Estimates for ideal, clean interfaces

ML-estimated r²SCAN+rVV10 predicts that a film of LiPd(10-11) [P-6m2] on ScRh3(100) [Pm-3m] has a work per unit area to separate the interface into two free surfaces of 3.16 J/m2.
ML-estimated r²SCAN+rVV10 gives a film of LiPd(0001) [P-6m2] on SrMg(111) [Pm-3m] a work per unit area to separate the interface into two free surfaces of 2.66 J/m2.
ML-estimated r²SCAN+rVV10 gives a film of MgTe2O5(001) [Pbcn] on HfO2(100) [P4_2/nmc] a work per unit area to separate the interface into two free surfaces of 0.75 J/m2.
ML-estimated r²SCAN+rVV10 predicts that a film of TmTl(100) [Pm-3m] on Mg2Si(111) [Fm-3m] (remark: this method failed a lab check: work of separation) has a work per unit area to separate the interface into two free surfaces of 1.61 J/m2.